Q: What does ML-HSE06+SOC give for Zn0.1875Cd0.8125Se/GaAs0.375Sb0.625 on InP(110) (remark: this method failed a lab check)?
A: The valence band offset Ev(first layer) − Ev(second layer) is -1.31 eV.

Task: estimate the ML-r2SCAN meta-GGA result for orthorhombic ZnSi₂O₅ (Pnnm).
Answer: εs 5.49

Task: estimate the ML model of a dielectric-dependent hybrid+SOC result for SrSn₀.₇₅Ge₀.₂₅O₃/YInO₃ on PbZr₀.₂₅Sn₀.₇₅O₃(001) (remark: this method failed a lab check).
Answer: valence band offset Ev(first layer) − Ev(second layer) -0.50 eV

Task: estimate the ML-r2SCAN meta-GGA result for a tetragonal NaHg₂InTe₄(102) slab (I4̄2m).
Answer: E_vac − E_VBM 5.36 eV

Q: What does ML-r2SCAN meta-GGA give for an orthorhombic Ni₃Co(010) slab (Pnma)?
A: The E_ads(N) from r2SCAN is -0.38 eV.

Q: What does an ML model of a dielectric-dependent hybrid+SOC give for PbTiO₃/BiAl₀.₂₅Sc₀.₇₅O₃ on NdGaO₃(001) (remark: this method failed a lab check)?
A: The valence band offset Ev(first layer) − Ev(second layer) is 0.20 eV.

Task: estimate the ML-HSE06 hybrid DFT result for a rhombohedral ZnZrO₃(112̄0) slab (R3c) (from the bulk band edges).
Answer: E_vac − E_VBM 8.04 eV

Task: estimate the ML-r2SCAN meta-GGA result for tetragonal YScRuPt (P4mm).
Answer: bulk elastic modulus 134 GPa

Q: What does ML-r2SCAN on a learned potential's paths give for strontium vacancy diffusion in orthorhombic SrCu₂O₃ (Cmmm) (ion charge: 2, path: the easiest)?
A: The activation energy for migration is 2.59 eV.

Task: estimate the ML-r2SCAN and r2SCAN+rVV10 result for PbFCl-type SrFI.
Answer: εs 7.6

Q: What does ML-r2SCAN+rVV10 give for a tetragonal Mo₅Si₃(101)/orthorhombic Nb₃B₄(001) junction (remark: this method failed a lab check)?
A: The ideal work of separation is 4.85 J m-2.

Q: What does ML-r2SCAN meta-GGA give for trigonal Y₄AlFe₃CoSi₈Pt₆ (P3m1)?
A: The Drude plasma energy ħΩ_p is 2.41 eV.

Task: estimate the ML-r2SCAN+rVV10 with HSE06 band edges result for P63/mmc Tm(10-10) on Pnma Cs2S(100) (remark: this method failed a lab check; 4f levels left out).
Answer: barrier height ΦBn 1.47 eV

Q: What does ML-r2SCAN with HSE06 band edges give for ScB12 on 4H-SiC(000-1) (remark: this method failed a lab check)?
A: The barrier height ΦBn is 1.90 eV.

Task: estimate the ML-r2SCAN+rVV10 result for 1L PbI₂/Rh(100).
Answer: unrelaxed interfacial cleavage energy 1.95 J m-2

Task: estimate the ML-r2SCAN+D4 result for monoclinic HfO(SeO₃) (C2/m).
Answer: εs 12.2

Task: estimate the ML-r2SCAN+rVV10 result for a-YZrSiOxNy (Y:Zr:Si = 70:24:6, O:N = 61:39) (remark: a learned potential made the glass).
Answer: elastic modulus 116 GPa

Q: What does an ML model of a dielectric-dependent hybrid+SOC give for β-AlIn0.5Ga0.5O3/β-Al0.75Ga1.25O3 on β-Ga2O3(−201) (remark: this method failed a lab check)?
A: The conduction band offset Ec(second layer) − Ec(first layer) is 0.28 eV.

Q: What does ML-r2SCAN meta-GGA give for a crystalline AgCd gate electrode on HfSiO₄, with 2 interfacial O atoms per nm² (remark: a learned potential made the glass; this method failed a lab check)?
A: The effective workfunction Φ_eff is 5.16 eV.

Task: estimate the ML-r2SCAN+rVV10 with HSE06 band edges result for the Si₃N₄(101̄0) (α-silicon nitride structure)–Ti(0001) interface.
Answer: barrier height ΦBn 3.22 eV

Task: estimate the ML-r2SCAN+rVV10 result for a-Ta₀.₆₂Al₀.₂₃Ge₀.₁₅O₂.₁₉₅ (remark: a learned potential made the glass).
Answer: E_form -2.87 eV/atom

Task: estimate the ML-HSE06+SOC result for Si₀.₈₇₅Ge₀.₀₆₂₅Sn₀.₀₆₂₅/Si on Si₀.₄₀₆₂₅Ge₀.₅₉₃₇₅(001) (remark: this method failed a lab check).
Answer: conduction band offset Ec(second layer) − Ec(first layer) -0.19 eV

Task: estimate the ML model of a dielectric-dependent hybrid+SOC result for β-Al₀.₂₅Ga₁.₇₅O₃/β-Ga₂O₃ on β-AlGaO₃(010) (remark: this method failed a lab check).
Answer: conduction band offset Ec(second layer) − Ec(first layer) -0.27 eV

Q: What does ML-r2SCAN with HSE06's shift give for a-As₀.₄₅Te₀.₄₄Se₀.₁₁ (remark: a learned potential made the glass; this method failed a lab check)?
A: The predicted Tauc band gap is 0.79 eV.